Compound & Symmetry & System & Theory & Formation energy [eV] \\
\hline
K7Zr6Bi2PAu & R3 & neutral Bi vacancy, Bi-rich & ML-r2SCAN & 3.49 \\
TiIrAg2 & Pmmn & neutral vacant Ag site (Va_Ag), Ag-rich growth conditions & ML-r2SCAN & 0.78 \\